FrRbIn$_3$Cu$_3$S$_7$ in I-42d, (102) surface, from the bulk band edges / ML-DFT (r2SCAN) / ionization energy: 4.50 eV
HfO(NO$_3$)$_2$ in P2$_1$, (100) surface, from the bulk band edges / ML-DFT (r2SCAN) / ionization energy: 9.01 eV
Ra2CdPoO6 in Fm-3m, (311) surface, from the bulk band edges / ML-DFT (r2SCAN) / ionization energy: 4.85 eV
yttrium scandium oxide (YScO$_3$) in R-3, (10-17) surface, from the bulk band edges / ML-DFT (r2SCAN) / ionization energy: 5.99 eV
magnesium molybdenum oxide (MgMoO$_4$) in C2/m, (100) surface, from the bulk band edges / ML-DFT (r2SCAN) / ionization energy: 8.81 eV
Li$_4$CrSi$_5$N$_{10}$ in Cm, (112) surface, from the bulk band edges / ML-hybrid DFT (HSE06) / ionization energy: 5.94 eV
holmium telluride (Ho$_2$Te$_3$) in Pnma, (100) surface, from the bulk band edges / ML-r2SCAN+rVV10 (remark: 4f levels left out) / ionization energy: 5.31 eV
yttrium fluoride (YF$_3$) in P6$_3$cm, (10-10) surface, from the bulk band edges / ML-DFT (r2SCAN) / ionization energy: 9.31 eV
silver copper indium sulfide (AgCuIn$_2$S$_4$) in P2$_1$, (10-1) surface, from the bulk band edges / ML-r2SCAN+rVV10 / ionization energy: 5.44 eV
lanthanum aluminum oxide (LaAlO$_3$) in Pnma, (100) surface, from the bulk band edges / ML-hybrid DFT (HSE06) / ionization energy: 7.41 eV
Cs2SmF5 in Pnma, (031) surface, from the bulk band edges / ML-hybrid DFT (HSE06) (remark: 4f levels left out) / ionization energy: 8.64 eV
C$_{28}$H$_{28}$O$_2$P$_2$ in P-1, (1-11) surface, from the bulk band edges / ML-DFT (r2SCAN) / ionization energy: 5.64 eV
NaCu$_2$(SO$_4$)$_2$(OH)$_2$ in C2/m, (001) surface, from the bulk band edges / ML-hybrid DFT (HSE06) / ionization energy: 8.33 eV
double perovskite Sr$_2$MgWO$_6$ in I4/m, (001) surface, from the bulk band edges / ML-hybrid DFT (HSE06) / ionization energy: 5.45 eV
BaSrZnO3 in Cmcm, (010) surface, from the bulk band edges / ML-DFT (r2SCAN) / ionization energy: 3.33 eV
Cs2CaO2 in I4/mmm, (111) surface, from the bulk band edges / ML-r2SCAN+rVV10 / ionization energy: 2.19 eV
Gd$_5$O$_2$NTe$_4$ in C2/m, (010) surface, from the bulk band edges / ML-DFT (r2SCAN) / ionization energy: 4.56 eV
barium zirconium oxide (Ba$_3$ZrO$_5$) in Pnma, (001) surface, from the bulk band edges / ML-hybrid DFT (HSE06) / ionization energy: 3.86 eV
yttrium barium oxide (Y$_3$BaO$_6$) in P-1, (1-10) surface, from the bulk band edges / ML-DFT (r2SCAN) / ionization energy: 4.99 eV
strontium erbium selenide (SrEr$_2$Se$_4$) in Pnma, (100) surface, from the bulk band edges / ML-hybrid DFT (HSE06) (remark: 4f levels left out) / ionization energy: 4.99 eV
strontium chromium sulfide (SrCrS$_6$) in C2/m, (100) surface, from the bulk band edges / ML-hybrid DFT (HSE06) / ionization energy: 5.71 eV
strontium zinc nitride (Sr$_2$ZnN$_2$) in I4/mmm, (101) surface, from the bulk band edges / ML-hybrid DFT (HSE06) / ionization energy: 2.10 eV
barium strontium beryllium nitride (BaSrBe$_4$N$_4$) in P4/mbm, (110) surface, from the bulk band edges / ML-r2SCAN+rVV10 / ionization energy: 2.97 eV
Ag8Pt4Cl21F3 in Pmmn, (211) surface, from the bulk band edges / ML-hybrid DFT (HSE06) / ionization energy: 7.43 eV
zinc calcium sulfide (ZnCaS$_2$) in Pna2$_1$, (100) surface, from the bulk band edges / ML-hybrid DFT (HSE06) / ionization energy: 6.05 eV
lithium sodium tantalum selenide (LiNa$_2$TaSe$_4$) in P-42m, (113) surface, from the bulk band edges / ML-r2SCAN+rVV10 / ionization energy: 5.43 eV
CrO(PO$_4$) in P4/n, (110) surface, from the bulk band edges / ML-hybrid DFT (HSE06) / ionization energy: 9.24 eV
cadmium zinc sulfide (CdZn$_3$S$_4$) in P-43m, (100) surface, from the bulk band edges / ML-hybrid DFT (HSE06) / ionization energy: 6.27 eV
scandium sulfide (Sc$_2$S$_3$) in Pnma, (100) surface, from the bulk band edges / ML-DFT (r2SCAN) / ionization energy: 6.22 eV
K$_3$GeO$_3$(NH$_2$) in P-1, (001) surface, from the bulk band edges / ML-DFT (r2SCAN) / ionization energy: 3.82 eV
sodium copper sulfide (NaCuS$_2$) in Cmcm, (131) surface, from the bulk band edges / ML-r2SCAN+rVV10 / ionization energy: 5.21 eV
BaFe2(P2O7)2 in P-1, (01-1) surface, from the bulk band edges / ML-r2SCAN+U / ionization energy: 8.33 eV